Rough figures, taken from calculations and perturbed at random.

At the approximate HSE06 level, the 3D migration energy barrier Em for F interstitial migration in zinc blende ZnS (F-43m, cubic, q = -1) is about 1.43 eV.
For P-4m2 InGaSb2(100) [zincblende (110)] on R-3 CaPtF6(01-12), approximate r2SCAN+rVV10 with HSE06 band edges gives the conduction-band offset (InGaSb2 minus CaPtF6) as about -0.5 eV.
Approximate HSE06 E_bind for (Ti(Ga)–Zn(Ga)) (q = +2) from Ti(Ga) (q = +1) + Zn(Ga) (q = +1) (positive = bound) for a Zn dopant on a Ga site neighboring a Ti dopant on a Ga site (Zn(Ga)–Ti(Ga)) in monoclinic Ga2O3: 0.08 eV.
For Li interstitial migration in rock salt MgO (Fm-3m, cubic, q = +1), we find the approximate HSE06 3D migration energy barrier Em to be about 1.70 eV.
In the case of Pnma BaSi2O5(100) on F-43m BP(110), the valence-band offset (BaSi2O5 minus BP) from approximate r2SCAN+rVV10 with HSE06 band edges is about -0.5 eV.
